Estimated by a model fitted to DFT

compound, theory, work of separation [J/m²]
Fm-3m ZrN(100) on Fm-3m ScSe(100), ML-r2SCAN+rVV10, 0.8
Pnma ZrGe(001) on Fm-3m Co2FeAl(110), ML-r2SCAN+rVV10, 2.9